Machine-learning estimates, not calculations

compound & theory & ideal work of separation (W$_{sep}$) [J m⁻²] \\
\hline
P$\bar{3}$m1 SrMg$_2$N$_2$ (0001) with a 4H SiC (0001)A overlayer & ML-r²SCAN+rVV10 & 2.81 \\